Estimated by a model fitted to DFT

Q: What does estimated r²SCAN give for Ru_{i} diffusion in AlN in P6_3mc, hexagonal (wurtzite, charge state +3)?
A: The migration barrier is 2.45 eV.

Q: What does ML-estimated r²SCAN give for Ar_{i} diffusion in InGaZnO4 in P2/m, monoclinic (ordered crystalline, charge state 0)?
A: The migration barrier is 0.86 eV.

Task: estimate the ML-HSE result for Cd_{i} diffusion in Si3N4 in P6_3/m, hexagonal (β-phase, charge state 0).
Answer: migration barrier 0.1 eV

Q: What does estimated r²SCAN give for Ti migration by the vacancy mechanism in ZnTe in F-43m (zinc-blende, on Zn's site, paired with a vacancy of Zn, charge 0)?
A: The migration barrier is 1.4 eV.